Just to confirm, the room-temperature ML-estimated high-frequency dielectric constant of Ga0.21In0.79P is 7.9. Inset: Te4Ge2Sb2S; ML-estimated high-frequency relative permittivity = 42.3.